{"formula": "Mo2WS6", "sg": "C2/m, no. 12", "case": "calculated at 300 K", "xc": "ML-r2SCAN+rVV10", "lattice thermal diffusivity αL [mm²/s]": 31.7}